Surrogate-model predictions

The first-neighbour pair formed by substitutional Zn on the C site and an empty C lattice site in 4H-SiC was studied in ML-HSE06, where its binding energy (positive if they attract) (Fermi level at the conduction band's bottom) equals 0.98 eV. Within estimated HSE06, interstitial copper beside lithium substituting for gallium in wurtzite GaN in P63mc is found to have a stabilization energy of the pair in Li_Ga(-1) + Cu_i(+2) → Li_Ga–Cu_i(+1) of 2.89 eV. A nearest-neighbor pair of an iron atom occupying a hafnium site and aluminum on the hafnium site in monoclinic HfO2 was studied in ML-estimated HSE06 (remark: shallow levels aren't counted), where its transition level above valence band (0/-1) equals 1.14 eV. Within ML-estimated HSE06, C substituting for O as a nearest neighbour of a single Y atom replacing Ge in rutile GeO2 in P42/mnm (remark: shallow levels aren't counted) is found to have a transition level above valence band (0/-1) of 2.7 eV. Within estimated r2SCAN, Cr in interstitial configuration carrying total charge 0 in BN (zinc-blende) is found to have a diffusion barrier of 2.08 eV. Within ML-r2SCAN, the Pd interstitial with charge +1 in BeO in P63mc (wurtzite) is found to have a diffusion barrier of 1.04 eV. Within ML-estimated HSE06, Cu on La's site next to Hf on La's site in hexagonal La2O3 (remark: shallow levels aren't counted) is found to have a -1/-3 ionization level above the VBM of 4.97 eV. Within ML-predicted HSE06, Ge on Ga's site next to Mn on Ga's site in monoclinic Ga2O3 is found to have a binding energy (positive if they attract) (Ge_Ga(+1) + Mn_Ga(+1) → Ge_Ga–Mn_Ga(+2)) of -0.3 eV. Interstitial Be next to interstitial H in monoclinic ZrO2 was studied in ML-HSE06 (remark: shallow levels aren't counted), where its +1/-1 level, VBM-referenced equals 4.71 eV. Within ML-estimated HSE06, C on Si's site next to Zn on Si's site in alpha-quartz SiO2 in P3221 is found to have an equilibrium binding energy at the conduction band's bottom of 0.34 eV. A complex of sulfur on the phosphorus site and a Cr_i interstitial in ZB InP was studied in ML-HSE06 (remark: shallow levels aren't counted), where its position of the +2/+1 level above the VBM equals 0.6 eV. The first-neighbour pair formed by a single W atom replacing Al and one Cr atom in an interstitial position in θ-Al2O3 in C2/m was studied in surrogate HSE06 (remark: shallow levels aren't counted), where its transition level below conduction band (+2/+1) equals 3.12 eV. Zn substituting Ti and migrating via a Ti vacancy in the -6 charge state in TiO2 in I41/amd (anatase) was studied in ML-estimated r2SCAN, where its long-range migration barrier equals 2.08 eV. Within estimated HSE06, a complex of one Zn atom in an interstitial position and substitutional Se on the O site at nearest-neighbour separation in wurtzite ZnO is found to have an energy gain upon Se_O(0) + Zn_i(+2) → Se_O–Zn_i(+2) of 0.29 eV. Interstitial Cr diffusion in LaAlO3 in R-3c (rhombohedral, charge +3) was studied in estimated HSE06, where its migration barrier equals 1.89 eV. A nearest-neighbor pair of phosphorus at an aluminum site and nickel at an aluminum site in wurtzite AlN in P63mc was studied in estimated HSE06 (remark: shallow levels aren't counted), where its energy of the -2/-3 transition above the valence band top equals 5.42 eV. Y at a site normally held by Ga adjacent to substitutional K on the Zn site in crystalline InGaZnO4, with Ga and Zn ordered in rows was studied in ML-HSE06, where its Fermi-level-dependent binding energy at the conduction band's bottom equals 0.08 eV. Within ML-HSE06, a single Cl interstitial in the first coordination shell of Y occupying one Ga site in zinc-blende GaAs (remark: shallow levels aren't counted) is found to have a +1/-1 ionization level above the VBM of 0.71 eV. C on Si's site next to Pd on Si's site in silicon was studied in ML-predicted HSE06 (remark: shallow levels aren't counted), where its transition level above valence band (0/-1) equals 0.95 eV. Within estimated HSE06, B on Y's site next to interstitial Be in cubic Y2O3 in Ia-3 (remark: shallow levels aren't counted) is found to have a transition level for +4/+3 relative to the VBM of 0.01 eV. Interstitially diffusing Zr [+2] in GaP in F-43m (zinc-blende) was studied in surrogate r2SCAN, where its diffusion barrier equals 1.59 eV. The Lu_C-S_C complex in C in Fd-3m was studied in ML-HSE06, where its energy lowering upon pairing, Lu_C(0) + S_C(+2) → Lu_C–S_C(+2) equals 1.8 eV.